The following values are all machine-learning estimates of the named functional's results, rather than calculations or measurements. Some random noise has been added.

The ML-predicted HSE06 hybrid DFT prediction for the pair binding energy (positive means attraction) for neutral defects of a Mn–Mo defect pair (Mn(Ge)–Mo(i)) in α-Ge is 2.94 eV.
For a system consisting of osmium diboride (110) coated with thallium (0001), with 3.0 C atoms per square nanometre at the boundary (remark: not checked against measurements), the ML-predicted r2SCAN meta-GGA work of separation (relaxed separated slabs minus the joined interface, per unit area, with the impurity on its preferred side) is 1.17 J/m2.
For Cl at an interstitial site at the Si3Ge (001) face beneath a layer of amorphous hafnium oxide (remark: an idealized interface; a learned potential made the glass), ML-predicted r2SCAN meta-GGA gives the best-site segregation energy as -4.9 eV.
Result for interstitial Ag attached to the vacancy-centred Bi3V cluster in diamond-cubic Ge (Fd-3m) (remark: all defects neutral), ML-predicted HSE06 hybrid DFT level, interstitial-to-cluster binding energy: 1.7 eV.
